Crystal	Space group	Method	Electron-phonon resistivity at 300 K [micro-ohm cm]
Y2CuZn2	C2/m	ML-DFT-PBEsol	71
BeFe$_{6}$B$_{2}$	Immm	ML-DFT-r2SCAN	42
Fe$_{3}$Ti$_{3}$ScLuB$_{16}$	P2$_{1}$	ML-DFT-r2SCAN	36
PtAu$_{3}$	Pmmm	ML-DFT-PBEsol	4.6
Mg$_{3}$Sn	I4/mmm	ML-DFT-r2SCAN	10
Al$_{3}$Ru$_{2}$Ni	P$\bar{3}$m1	ML-DFT-r2SCAN	5
SnAuSc	I4/mmm	ML-DFT-r2SCAN	27
filled skutterudite Pt$_{4}$LaGe$_{12}$	-	ML-DFT-r2SCAN	99
Mo$_{7}$C	Amm2	ML-DFT-r2SCAN	27
molybdenum hemicarbide (Mo$_{2}$C)	Pmmn	ML-DFT-r2SCAN	24
Ga$_{2}$Rh$_{2}$La	P4/nmm	ML-DFT-r2SCAN	64
MgSrB$_{2}$	Fm$\bar{3}$m	ML-DFT-r2SCAN	19
HfAlO	Cmmm	ML-DFT-r2SCAN	24
Al$_{2}$Zn$_{15}$Y$_{2}$	R$\bar{3}$m	ML-DFT-PBEsol	15
NiCuP	P$\bar{6}$2m	ML-DFT-r2SCAN	27
Y$_{3}$La$_{2}$S$_{4}$	C2/m	ML-DFT-PBEsol	55
NaMgCaBa2	P42/mnm	ML-DFT-r2SCAN	53
Ti$_{7}$ScN$_{8}$	Fm$\bar{3}$m	ML-PBEsol + spin-orbit coupling	17
Zn2Co5Sn2Pd3	Fm-3m	ML-DFT-PBEsol	13
Al$_{2}$OsRe$_{2}$	I4/mmm	ML-DFT-r2SCAN	12
MgSc$_{3}$H$_{4}$Te$_{2}$	P3m1	ML-DFT-r2SCAN	48
tantalum heminitride (Ta$_{2}$N)	I4/m	ML-DFT-PBEsol	27
Zr6SN	R-3	ML-DFT-r2SCAN	90
BaLi$_{2}$O	I4/mmm	ML-DFT-PBEsol	28